Values estimated by a neural network for real and hypothetical materials:

[ML-RPBE] N5NbV4 (Immm, No. 71), (105)-oriented surface: H adsorption energy (RPBE) = 0.06 eV
[an ML model of the study of adsorption in HSE06 (starting from r²SCAN's structures)] Ni3CrMo2O12 (P-1), (001) surface: oxygen adsorption energy calculated with the HSE06 hybrid functional = 3.94 eV